Machine-learning estimates for possibly hypothetical materials (not calculations).

compound	theory	remark	elastic modulus (E) [GPa]
a-AlSiOxNy (Al:Si = 53:47, O:N = 94:6)	ML-r²SCAN+rVV10	a learned potential made the glass	110
amorphous Si88Al12 oxynitride with 60% N	ML-r²SCAN+rVV10	a learned potential made the glass	189
a-Hf0.52Y0.3Ti0.18O1.85	ML-r²SCAN+rVV10	a learned potential made the glass	134
amorphous Hf36Ta31Al18Zr15 oxide	ML-r²SCAN+rVV10	a learned potential made the glass	128
a-Ta0.37Zr0.32Hf0.31O2.185	ML-r²SCAN+rVV10	a learned potential made the glass	123
amorphous Ta55La23P22	ML-DFT (r2SCAN)	a learned potential made the glass; the modulus is about 15% above a fully relaxed glass's	94
a-Ge30Se61Si9	ML-r²SCAN+rVV10	a learned potential made the glass	19.4
B21Co20Mo32Ni27 metallic glass	ML-DFT (r2SCAN)	a learned potential made the glass; the modulus is about 15% above a fully relaxed glass's	188
amorphous Zr95La5 oxynitride with 42% N	ML-r²SCAN+rVV10	a learned potential made the glass	145
amorphous Si61As26Nb13 oxide	ML-r²SCAN+rVV10	a learned potential made the glass	55
a-TaHfOxNy (Ta:Hf = 90:10, O:N = 76:24)	ML-r²SCAN+rVV10	a learned potential made the glass	123
amorphous Zn72W18Zr10 oxide	ML-r²SCAN+rVV10	a learned potential made the glass	78
a-Ti0.91W0.09O2.09	ML-r²SCAN+rVV10	a learned potential made the glass	110
amorphous Hf83Sn17 oxide	ML-r²SCAN+rVV10	a learned potential made the glass	146
Co85P9Y6 metallic glass	ML-DFT (r2SCAN)	a learned potential made the glass; the modulus is about 15% above a fully relaxed glass's	140
amorphous In58Fe34Zn8 oxide	ML-r²SCAN+rVV10	a learned potential made the glass	106
B27Co20Ni53 metallic glass	ML-DFT (r2SCAN)	a learned potential made the glass; the modulus is about 15% above a fully relaxed glass's	156
a-Ga0.31W0.29Ge0.28Zn0.12O2.015	ML-r²SCAN+rVV10	a learned potential made the glass	51.1
amorphous Mo51Co36Al13	ML-DFT (r2SCAN)	a learned potential made the glass; the modulus is about 15% above a fully relaxed glass's	165
a-SiAlBOxNy (Si:Al:B = 90:7:3, O:N = 31:69)	ML-r²SCAN+rVV10	a learned potential made the glass	203
a-Si0.51Al0.45Zn0.04O1.735	ML-r²SCAN+rVV10	a learned potential made the glass	89
amorphous Zn57W34In9 oxide	ML-r²SCAN+rVV10	a learned potential made the glass	61
amorphous Co90Sr10 oxide	ML-r²SCAN+rVV10	a learned potential made the glass	95
a-Pb0.54Ti0.25Hf0.21O1.46	ML-r²SCAN+rVV10	a learned potential made the glass	52.7